Surrogate-model predictions

| crystal | case | functional | binding energy (isolated defects minus complex) for neutral defects [eV] |
|---|---|---|---|
| monoclinic HfO2 | K substituting for Hf next to N substituting for O | surrogate DFT-HSE06 | 3.85 |